Estimated by a model fitted to DFT

Compound & Method & Remark & Interfacial work of separation [J m⁻²] \\
\hline
Fe3Al(100) on top of Bi2O2Se(103) & ML-predicted r2SCAN+rVV10 & this method failed a lab check: work of separation & 2.05 \\